Output of a DFT surrogate for materials that may not exist:

| crystal | symmetry | system | theory | remark | transition level above valence band (0/-1) [eV] |
|---|---|---|---|---|---|
| SrAgAsO4 | Cmcm | La on Sr's site | ML-r2SCAN with HSE06 band edges | further charges may be stable | 3.12 |
| aluminium tantalate | C2/m | substitutional Co on the Ta site | ML-r2SCAN with HSE06 band edges | further charges may be stable | 1.69 |